formula; symmetry; functional; result
Ta₅CN₄; I4/m; ML-r2SCAN, from the Fermi surface; mean plasma frequency 8.04 eV
V₄Re₂Mo₅Pd; P-3m1; ML-r2SCAN; plasma frequency 4.01 eV
Sc₃Cd₂PPd₁₀Se₄; R3m; ML-r2SCAN, from the Fermi surface; mean plasma frequency 2.09 eV
CaCo₆Rh₂Au₆O; Cm; ML-r2SCAN; plasma frequency 3.19 eV
V₂Au; Cmcm; ML-r2SCAN; plasma frequency 2.77 eV
AgZn₄Ir₂; Cm; ML-r2SCAN; plasma frequency 4.73 eV
PdCuGa₆; C2/m; ML-r2SCAN; plasma frequency 6.33 eV
YLaPd4; F-43m; ML-r2SCAN; plasma frequency 2.94 eV
ordered ZrGe₀.₅Si₁.₅; Pmma; ML-r2SCAN; plasma frequency 3.51 eV
Ta₃TiMg₄; P4/mmm; ML-r2SCAN; plasma frequency 3.73 eV
LaYZn₂Ag₂; P3m1; ML-r2SCAN; plasma frequency 3.73 eV
Ca₃Ni₄Al₄; I-43m; ML-r2SCAN; plasma frequency 2.85 eV
Yb₂CdSb₂; Cmc2₁; ML-r2SCAN+rVV10; plasma frequency 0.91 eV
Ni₂CdIn; Fm-3m; ML-r2SCAN; plasma frequency 6.78 eV
MgAuZnGe₂; I-4m2; ML-r2SCAN; plasma frequency 5.25 eV
Y₈TmZnGaPd; Pnma; ML-r2SCAN; plasma frequency 1.37 eV